# Values estimated by a neural network for real and hypothetical materials (not first-principles results)

[ML-DFT-r2SCAN] SrYO₄B (Pnma, No. 62): total (electronic + ionic) dielectric constant = 10.5